ML estimates for real and hypothetical materials (not calculations).

Within ML-HSE06 with spin–orbit coupling, In0.625Al0.0625Ga0.3125As/GaAs on Ge(110) is found to have a predicted band gap of GaAs of 1.3 eV.
Within ML-HSE06 with spin–orbit coupling, Al0.5In0.5As/Mg0.3125Zn0.6875Te, (001) orientation, at the in-plane lattice constant of GaSb is found to have a predicted band gap of Zn0.6875Mg0.3125Te of 2.1 eV.
Sn0.125Si0.875/Ge0.90625Si0.09375, (001) orientation, at the in-plane lattice constant of Si0.5Ge0.5 was studied in ML-HSE06 with spin–orbit coupling, where its predicted band gap of Si0.09375Ge0.90625 equals 0.7 eV.
Within ML-HSE06 with spin–orbit coupling, Cd0.6875Zn0.3125Se/AlSb0.25As0.75, (001) orientation, at the in-plane lattice constant of InP is found to have a predicted band gap of AlAs0.75Sb0.25 of 1.6 eV.
Zn0.5Mg0.5S0.625Se0.375/Ga0.75Al0.25P, (001) orientation, at the in-plane lattice constant of GaAs was studied in ML-HSE06 with spin–orbit coupling, where its predicted band gap of Al0.25Ga0.75P equals 1.8 eV.
Sn0.125Ge0.875/Si0.875Ge0.0625Sn0.0625, (001) orientation, at the in-plane lattice constant of Si0.59Ge0.41 was studied in ML-HSE06 with spin–orbit coupling, where its predicted band gap of Si0.875Ge0.0625Sn0.0625 equals 0.9 eV.
Within ML-HSE06 with spin–orbit coupling, In0.9375Al0.0625As/InP on GaSb(001) is found to have a predicted band gap of InP of 0.9 eV.
GaSb0.125As0.875/In0.6875Ga0.3125As0.5P0.5, (001) orientation, at the in-plane lattice constant of GaAs was studied in ML-HSE06 with spin–orbit coupling, where its predicted band gap of In0.6875Ga0.3125As0.5P0.5 equals 1.1 eV.
Within ML-HSE06 with spin–orbit coupling, In0.3125Al0.4375Ga0.25As0.8125Sb0.1875/InP0.875As0.125, (001) orientation, at the in-plane lattice constant of InP is found to have a predicted band gap of InAs0.125P0.875 of 1.2 eV.
Within ML-HSE06 with spin–orbit coupling, GaP/MgTe0.1875Se0.8125, (001) orientation, at the in-plane lattice constant of InP is found to have a predicted band gap of MgSe0.8125Te0.1875 of 2.8 eV.
Within ML-HSE06 with spin–orbit coupling, InP0.3125As0.6875/Ga0.25Al0.75Sb, (001) orientation, at the in-plane lattice constant of InP0.5Sb0.5 is found to have a predicted band gap of Al0.75Ga0.25Sb of 1.3 eV.
Within ML-HSE06 with spin–orbit coupling, Al0.0625Ga0.9375Sb/Al0.5Ga0.5As on InP(110) is found to have a predicted band gap of Al0.5Ga0.5As of 1.2 eV.
Within ML-HSE06 with spin–orbit coupling, In0.375Ga0.625As/InP on In0.25Ga0.75As(001) is found to have a predicted band gap of InP of 1.4 eV.
Within ML-HSE06 with spin–orbit coupling, In0.125Ga0.875As0.125P0.875/AlP0.3125As0.6875, (001) orientation, at the in-plane lattice constant of GaAs is found to have a predicted band gap of AlAs0.6875P0.3125 of 1.9 eV.
Ge0.78125Si0.21875/Ge0.90625Si0.09375, (001) orientation, at the in-plane lattice constant of GaAs was studied in ML-HSE06 with spin–orbit coupling, where its predicted band gap of Si0.09375Ge0.90625 equals 0.8 eV.
Within ML-HSE06 with spin–orbit coupling, Al0.5In0.5As/GaSb, (001) orientation, at the in-plane lattice constant of In0.0625Al0.9375Sb is found to have a predicted band gap of GaSb of 0.45 eV.
Si/In0.0625Al0.9375P0.625Sb0.375, (110) orientation, at the in-plane lattice constant of In0.25Ga0.75As was studied in ML-HSE06 with spin–orbit coupling, where its predicted band gap of In0.0625Al0.9375P0.625Sb0.375 equals 1.3 eV.
InP/Al0.1875Ga0.8125As0.375Sb0.625, (001) orientation, at the in-plane lattice constant of InP was studied in ML-HSE06 with spin–orbit coupling, where its predicted band gap of Al0.1875Ga0.8125As0.375Sb0.625 equals 0.9 eV.
Hg0.25Zn0.4375Cd0.3125Se/In0.1875Al0.8125As0.6875Sb0.3125 on Zn0.6875Cd0.3125Se(110) was studied in ML-HSE06 with spin–orbit coupling, where its predicted band gap of In0.1875Al0.8125As0.6875Sb0.3125 equals 1.4 eV.
GaAs0.125P0.875/Al0.9375Ga0.0625As0.5Sb0.5 on In0.75Al0.25As0.1875P0.8125(001) was studied in ML-HSE06 with spin–orbit coupling, where its predicted band gap of Al0.9375Ga0.0625As0.5Sb0.5 equals 1.5 eV.
Within ML-HSE06 with spin–orbit coupling, AlSb0.9375As0.0625/Al0.875In0.125Sb, (001) orientation, at the in-plane lattice constant of AlSb is found to have a predicted band gap of In0.125Al0.875Sb of 1.4 eV.
Al0.6875Ga0.3125As0.5625P0.4375/In0.0625Al0.9375As0.3125P0.6875 on GaP(001) was studied in ML-HSE06 with spin–orbit coupling, where its predicted band gap of In0.0625Al0.9375As0.3125P0.6875 equals 1.9 eV.
Within ML-HSE06 with spin–orbit coupling, GaAs/In0.3125Al0.6875Sb on GaAs(001) is found to have a predicted band gap of In0.3125Al0.6875Sb of 0.57 eV.
Within ML-HSE06 with spin–orbit coupling, Al0.5Ga0.5As0.3125P0.6875/In0.3125Ga0.6875P on AlP(001) is found to have a predicted band gap of In0.3125Ga0.6875P of 2.0 eV.
Sn0.0625Ge0.9375/Si, (110) orientation, at the in-plane lattice constant of Si was studied in ML-HSE06 with spin–orbit coupling, where its predicted band gap of Si equals 1.1 eV.
Within ML-HSE06 with spin–orbit coupling, Ga0.8125Al0.1875As/Hg0.125Zn0.125Mg0.75S0.6875Se0.3125, (110) orientation, at the in-plane lattice constant of GaAs is found to have a predicted band gap of Hg0.125Zn0.125Mg0.75S0.6875Se0.3125 of 3.0 eV.
In0.25Al0.3125Ga0.4375As/In0.375Al0.625As on InP(001) was studied in ML-HSE06 with spin–orbit coupling, where its predicted band gap of In0.375Al0.625As equals 1.6 eV.
Within ML-HSE06 with spin–orbit coupling, In0.5625Al0.4375As0.3125Sb0.6875/Hg0.3125Cd0.6875Se0.125Te0.875, (110) orientation, at the in-plane lattice constant of Zn0.5Cd0.5Te is found to have a predicted band gap of Hg0.3125Cd0.6875Se0.125Te0.875 of 0.57 eV.
Al0.4375In0.5625P/InSb0.4375P0.5625, (001) orientation, at the in-plane lattice constant of AlAs0.6875P0.3125 was studied in ML-HSE06 with spin–orbit coupling, where its predicted band gap of InP0.5625Sb0.4375 equals 0.45 eV.
Within ML-HSE06 with spin–orbit coupling, Si0.71875Ge0.28125/Si0.6875Ge0.21875Sn0.09375 on Si(001) is found to have a predicted band gap of Si0.6875Ge0.21875Sn0.09375 of 0.58 eV.
GaSb0.9375As0.0625/In0.25Ga0.75As0.5625Sb0.4375, (001) orientation, at the in-plane lattice constant of Al0.3125Ga0.6875Sb was studied in ML-HSE06 with spin–orbit coupling, where its predicted band gap of In0.25Ga0.75As0.5625Sb0.4375 equals 0.25 eV.
Within ML-HSE06 with spin–orbit coupling, In0.5Al0.5As/In0.5625Al0.4375As0.375Sb0.625 on InP(001) is found to have a predicted band gap of In0.5625Al0.4375As0.375Sb0.625 of 0.8 eV.